Machine-learning estimates

compound	space group	case	method	remark	result
tetragonal MnF2(101) on top of cubic GaSb(111)A	-	-	ML-r2SCAN+rVV10 with HSE06 band edges	-	E_v(MnF2) - E_v(GaSb) -3.0 eV
Ba4Pt3O10	I4/mmm	-	ML-DFT (r2SCAN)	-	r2SCAN plasma frequency 2.5 eV
CaNi5	P6/mmm, #191	Ni/Ca site exchange, charge: 0	ML-DFT (r2SCAN)	-	ΔE for site exchange of a nearby atom pair 3.2 eV
Li8Nd7Ru10	Cmmm, #65	-	ML-DFT (r2SCAN)	-	ω_p 2.6 eV
ZrBr	Pmma	(100) surface	ML-DFT (r2SCAN)	-	WF 3.9 eV
junction between SrHfO3 and SrHfxTi1−xO3 (x = 0.5), pseudomorphic on LaAl0.25Sc0.75O3(001)	-	-	an ML model of a dielectric-dependent hybrid with spin–orbit coupling	this method failed a lab check	E_v(SrHfO3) - E_v(SrHf0.5Ti0.5O3) -0.3 eV
As2Be	C2/c, #15	beryllium diffusion via vacancies, path: the easiest	ML-r2SCAN on a learned potential's paths	-	diffusion energy barrier 2.0 eV
Se12Te17(001)	P1, #1	-	ML-r2SCAN+rVV10	-	valence band maximum below the vacuum level 5.2 eV
amorphous Sb95Y5 oxide	-	-	ML-DFT (r2SCAN)	a learned potential made the glass	ΔE_form -1.8 eV/atom
GaO4SmSr(10-11)	P6_3/mmc, #194	-	ML-r2SCAN+rVV10	4f levels left out	valence band maximum below the vacuum level 4.7 eV
junction between HgxCd1−xS (x = 0.3125) and Hg0.375Zn0.625S0.0625Se0.9375, pseudomorphic on In0.875Al0.125As(001)	-	-	ML-HSE06 with spin–orbit coupling	this method failed a lab check	E_c(Hg0.375Zn0.625S0.0625Se0.9375) - E_c(Hg0.3125Cd0.6875S) 0.1 eV
AsIr(21-30)	P6_3/mmc, #194	-	ML-DFT (PBEsol)	-	WF 5.0 eV
Ga3Sc4	I-43d, #220	-	ML-DFT (r2SCAN)	-	shear modulus 41 GPa
Mo3NaO12Ta	C2/c, #15	-	ML-SCAN	-	estimated energy gap 3.1 eV
a-As-Se (45 at.% Se, balance As)	-	-	ML-r2SCAN+rVV10	a learned potential made the glass	Young's modulus (Y) 17 GPa
cubic Ag(111) on InSe(0001) [P6_3/mmc]	-	-	ML-r2SCAN+rVV10	this method failed a lab check	interfacial work of separation 0.6 J/m2